Q: What does an ML model of a learned potential give for Ga11As14Sb16Te54Se5 glass?
A: The ρ is 5.56 g/cm^3.

Q: What does ML-r2SCAN give for Lu2ScGaO6 (P21/c) (remark: without LO-TO splitting)?
A: The highest-frequency Γ mode without LO–TO splitting is 667 cm^-1.

Q: What does ML-r2SCAN give for Sc4RuFe3 (P4/mmm)?
A: The estimated bandgap is 0.00 eV.

Q: What does ML-r2SCAN give for Ca3Al3Ge2TaO14 (#150)?
A: The high-frequency dielectric constant ε∞ is 3.23.

Task: estimate the ML-r²SCAN+rVV10 with HSE06 band edges result for a ruthenium(0001) coating on boron oxide (01−11) (trigonal boria type).
Answer: n-SBH 3.37 eV

Q: What does ML-r²SCAN+rVV10 give for amorphous B52C48 at 2.403 g/cm³ (remark: a learned potential made the glass)?
A: The energy of formation is 0.39 eV atom⁻¹.

Q: What does ML-r2SCAN give for K2Sc6Te9 (#36)?
A: The shear elastic modulus is 18.1 GPa.

Q: What does ML-r2SCAN give for Ti6Zr5Al (#12)?
A: The estimated bandgap is 0.00 eV.

Q: What does ML-r²SCAN+rVV10 give for amorphous Sn75W14Si11 oxide (remark: a learned potential made the glass)?
A: The ρ is 6.09 g/cm^3.

Q: What does ML-r²SCAN+rVV10 give for a silver(111) coating on pentatitanium trisilicide (10−10) (Mn5Si3 type) (remark: this method failed a lab check)?
A: The ideal work of separation (W_sep) is 2.41 J/m².

Q: What does ML-HSE06 + SOC give for the Al0.9375Ga0.0625As0.875P0.125/cadmium sulfide heterojunction grown on Zn0.0625Cd0.9375S(001) (remark: this method failed a lab check)?
A: The band offset VBM(first layer) − VBM(second layer) is 1.10 eV.

Task: estimate the ML-HSE06 result for amorphous Se76La24 oxide (remark: a learned potential made the glass).
Answer: estimated electronic band gap taking tail states into account 4.52 eV